# Estimates from a network trained on simulations for possibly hypothetical materials (not simulated directly)

compound & symmetry & method & result \\
\hline
CuBSnS4 & Imma, no. 74 & ML-DFT-r2SCAN & transverse sound velocity 3.4 km s⁻¹ \\
Cr3Ni3Pd & Cmcm, no. 63 & ML-DFT-r2SCAN & DOS at EF with SOC 0.9 per eV per atom \\
Mg3UCuNi3O10 & P21, no. 4 & ML-DFT-r2SCAN & largest site-resolved magnetic moment 1.6 Bohr magnetons \\
La2Tl2Sn4TePt5 & Pm & ML-DFT-r2SCAN & square root of the mean-square Fermi velocity 5.4 ×10⁵ m/s \\